Machine-learning estimates for real and hypothetical materials:

CaMgSi2O6 in C2/c, monoclinic, holmium-for-calcium substitution, in the growth regime where the defect forms most readily
functional: ML-r2SCAN with HSE06 band edges
remark: further charges may be stable
formation energy with the Fermi level at midgap: -0.66 eV

La2OS2 in Cmc2_1, orthorhombic
functional: ML-r2SCAN meta-GGA
static relative permittivity: 18.8

TiIn4Nb5O20 in P-1, triclinic
functional: ML-r2SCAN meta-GGA
shear modulus: 72 GPa

Zr3NiPt2Zn2In in Amm2, orthorhombic
functional: ML-r2SCAN meta-GGA
ħω_p: 3.32 eV